Estimates, from a fitted model

Columns: ML-estimated band gap [eV]; ML-estimated point of fusion [kelvin]; ML-estimated heat conductivity [W m⁻¹ K⁻¹]
Tl4CdBr6, 3.1 620 0.297
CsZn4Al5O12, 4.8 1800 4.13
PbTeMo2O9, 2.9 990 1.19
As0.3GaSb0.7, 0.68 1100 11.2
Ga0.6Al0.4As, 1.9 1500 13.1
Cs0.85Rb0.15Pb2Br5, 3.6 740 0.303
Ge0.24Sn0.76Bi6Te10, 0.20 830 0.83
SnCaS2, 1.6 1300 1.65
Hg0.1Mg0.9Sc2Se4, 2.0 1700 2.54
Ca2EuBrO4 (space group Pbcm), 2.5 1800 2.97
KEr2Ag3Te5, 1.3 1200 0.64
InHg4As3.2Br2.8, 1.7 670 0.54
Cs0.95K0.05GdZnTe3, 2.1 1400 0.76
Lu2S2.4Se0.6, 2.8 2000 3.19
Gd2Ta7Sm3O25, 4.5 2200 2.26
As0.05Ge0.95C, 2.3 1900 153
K2CuP, 1.5 980 1.82
Rb12Ca2Hf3Ge4O22, 4.7 1500 0.99
ZrCoO3, 2.9 2000 4.49
Si3Ni2O8, 4.7 1700 6.2
CuGa0.51In0.49Se2, 1.3 1200 3.84
La1.2Ba2.7V0.96P0.04Se7.31, 1.1 1500 0.487
Zn(SbTe2)2, 0.56 780 0.80
Al1.66Ga0.34O3, 7.8 2100 11.2
Cs2NaFeO3, 2.6 1100 1.11
CrFeS, 0.58 1500 4.59
Mg3Si2Te6, 2.0 1100 1.94
Rb2CaTa2O7, 4.0 1800 1.76
AgGa0.9In0.1Se2, 1.7 1100 0.77
Bi0.04Sb7.96Se15, 1.2 840 1.12
tetragonal Fe0.9Mn0.1Ga2Se4 (space group I-42m), 1.8 1300 2.77
H4Pb3C4Br4F4, 3.5 560 0.77